Formula & Symmetry & Functional & Predicted bandgap energy [eV] \\
\hline
K2NiTe2 & Immm & ML-evGW0 & 1.5 \\
B3H5N7O2 & Cc & ML-HSE06 hybrid DFT & 4.0 \\
Ag2MgSiTe4 & I-42m & ML-GW (G0W0@r²SCAN) & 1.6 \\
C14H24N6O12S2Be & P-1 & ML-HSE06 hybrid DFT & 3.9 \\
Pt2RuRh2 & P-3m1 & ML-HSE06 hybrid DFT & 0.0 \\
Ag8Cd3Co12Ga8SnS32 & P1 & ML-HSEsol & 1.9 \\
CaMgS2 & Pna21 & ML-HSE06 hybrid DFT & 4.5 \\
InAl4As5 & Imm2 & ML-HSE06 hybrid DFT & 2.1 \\
LiSrYS3 & C2/m & ML-HSE06 hybrid DFT & 2.6 \\
RaCdBi2O5 & C2 & ML-HSE06 hybrid DFT & 3.0 \\
YAgI4 & Cmmm & ML-HSEsol & 2.7 \\
C6H18B3I6N3Ge3 & R3c & ML-HSE06 hybrid DFT & 3.5 \\